# Predictions of a model fitted to DFT for known or invented materials (not calculations)

With ML-DFT-r2SCAN, we obtain for CsAsO2NH (space group R-3, No. 148) a predicted energy gap of 4.52 eV.
With ML-DFT-r2SCAN, we obtain for CsCl-type VMn a formation energy of -0.22 eV/atom.
With ML-r2SCAN on a learned potential's paths, we obtain for Zn migration by the interstitial mechanism in LaRhZn3 (space group P4/nmm) (path: the easiest) a diffusion energy barrier of 0.34 eV.
Calculations on MgMnNiP2 (space group I-4m2, No. 119) with ML-DFT-r2SCAN yield a bulk modulus of 108 GPa.